{"formula": "NiAu₂SnO₄", "sg": "P2/c", "xc": "ML-r²SCAN+U", "elastic shear modulus [GPa]": 46.3}
{"formula": "TiS₂O₈ (11-1)", "sg": "C2/c", "case": "from the bulk band edges", "xc": "ML-r2SCAN", "IP [eV]": 9.57}
{"formula": "ZnGeS2", "sg": "I-42d", "case": "(102) surface", "xc": "ML-r2SCAN", "IP [eV]": 5.41}
{"formula": "La₂Ni₃P", "sg": "Fmmm", "xc": "ML-r2SCAN", "estimated energy gap [eV]": 0.00}
{"formula": "Hf₃O₄C (110)", "sg": "Cmcm", "xc": "ML-r2SCAN", "IP [eV]": 5.14}
{"formula": "Er₂FeRu₃ (10-10)", "sg": "P6₃/mmc", "xc": "ML-RPBE", "DFT (RPBE) adsorption energy for H* [eV]": -0.76}
{"formula": "Y₃O₄Br", "sg": "Cmcm", "case": "N-for-O substitution (N_O)", "xc": "ML-r²SCAN with HSE06 band edges", "remark": "further charges may be stable", "ε(0/-) − E_v [eV]": 2.36}
{"formula": "Bi₁₀Mo₃O₂₄", "sg": "C2", "xc": "ML-r2SCAN", "enthalpy of formation [eV atom⁻¹]": -1.62}
{"formula": "Y₃CP", "sg": "Cmcm", "case": "C_P + P_C antisite pair, charge: 0", "xc": "ML-r2SCAN", "swap energy ΔE_swap for two nearby atoms [eV]": 1.52}
{"formula": "Na4ZnAlAs3", "sg": "Ibca", "xc": "ML-r2SCAN", "elastic shear modulus [GPa]": 21.6}
{"formula": "cubic BAs (111)B deposited on palmierite-type Ba₃V₂O₈ (0001)", "xc": "ML-r²SCAN+rVV10 with HSE06 band edges", "barrier height for holes going from BAs to Ba₃V₂O₈ [eV]": 3.12}
{"formula": "Fr₃Ca₂As₄AtAu₆", "sg": "P2/c", "xc": "ML-r²SCAN+rVV10", "orientation-averaged linear expansion coefficient α(300 K) [ppm/K]": 18.8}